Estimates for ideal, clean interfaces

| Compound | Theory | Remark | Result |
|---|---|---|---|
| film of cubic chromium (100) on orthorhombic Ba<sub>3</sub>GeO (010) | surrogate r²SCAN+rVV10 | this method failed a lab check: work of separation | separation work 0.8 J m-2 |
| film of trigonal dititanium oxide (0001) on hexagonal ThIr<sub>5</sub> (11-21) | surrogate r²SCAN+rVV10 | - | separation work 5.8 J m-2 |
| Fm-3m Mg2Ge(111) on Fm-3m CaTe(100) | surrogate r²SCAN+rVV10 | - | separation work 0.5 J m-2 |
| Pm-3n V3Ge(111) on P63/mmc K3P(0001) | surrogate r²SCAN+rVV10 | this method failed a lab check: work of separation | separation work 0.9 J m-2 |
| film of tetragonal copper aluminum disulfide (101) on orthorhombic lanthanum rhodate (001) | surrogate r²SCAN+rVV10 | - | separation work 2 J m-2 |
| film of monoclinic molybdenum dioxide (10-1) on orthorhombic AlGaN<sub>2</sub> (100) [wurtzite (11-20)] | surrogate r²SCAN+rVV10 | this method failed a lab check: work of separation | separation work 1.7 J m-2 |
| Cu<sub>3</sub>Au (111) on yttrium disilicate (110) | surrogate r²SCAN+rVV10 | this method failed a lab check: a work of adhesion's change between two substrates | ideal work of separation (W<sub>sep</sub>) 0.9 J m-2 |
| tungsten (110) on yttrium diboride (10−11) | surrogate r²SCAN+rVV10 | this method has passed no lab check, and failed one on pairs that react | ideal work of separation (W<sub>sep</sub>) 3.5 J m-2 |
| film of tetragonal iridium oxide (100) on orthorhombic FeAl<sub>3</sub>Si<sub>2</sub> (100) | surrogate r²SCAN+rVV10 | - | separation work 5 J m-2 |
| I41md TaAs(001) on Fm-3m Pt(111) | surrogate r²SCAN+rVV10 | - | separation work 6.3 J m-2 |
| film of cubic ruthenium aluminide (111) on trigonal thulium oxysulfide (0001) | surrogate r²SCAN+rVV10 | this method failed a lab check: work of separation | separation work 2 J m-2 |
| film of hexagonal zirconium (0001) on cubic LuPd (100) | surrogate r²SCAN+rVV10 | - | separation work 3.3 J m-2 |
| Fm-3m Rh(100) on Ibam SiSe2(110) | surrogate r²SCAN+rVV10 | this method failed a lab check: work of separation | separation work 1.2 J m-2 |
| film of cubic NdCd (111) on tetragonal barium titanate (100) | surrogate r²SCAN+rVV10 | this method failed a lab check: work of separation | separation work 2.5 J m-2 |
| P63/mcm Ti5Si3(10-11) on P6/mmm MgB2(10-11) | surrogate r²SCAN+rVV10 | - | separation work 3.2 J m-2 |
| Pnma InSbS3(001) on R-3m KNdTe2(0001) | surrogate r²SCAN+rVV10 | - | separation work 0.5 J m-2 |